Estimates, from a fitted model

# ML-estimated Young's modulus [gigapascals]; ML-estimated highest Raman-active frequency [cm⁻¹]; ML-estimated volume per atom [Å³]; ML-estimated ΔH_f [eV/atom]; ML-estimated shear modulus [GPa]
Mn2.7Ge1.3N0.86 = 179 560 12.44 -0.30 70
Na2LiInAs2 = 53 330 22.5 -0.59 22
TlO2 (P6/mmm, #191) = 100 600 13.14 -0.54 38
Ti3Si0.55Ge0.45C2 = 319 680 12.10 -0.90 130
Ba0.92Ni4Sb5.9Sn6.1 = 113 200 23.2 -0.32 45
Hf3N = 205 540 17.15 -1.07 79
Ir3Al = 339 300 13.91 -0.47 130
YSi0.49C0.49 = 160 570 19.93 -0.72 65